Output of a DFT surrogate.

Compound & Symmetry & Functional & Conduction-band effective mass [m_0] \\
\hline
Br3ClPdTl2 & Amm2 & ML-r²SCAN+rVV10 & 0.67 \\
Na4Li3As3S8 & I4 & ML-DFT-r2SCAN & 0.77 \\